- Ca₈Fe₅Si₈B₂O₃₄ (space group P1̄, triclinic): ML-r2SCAN+U electron effective mass 23.3 m0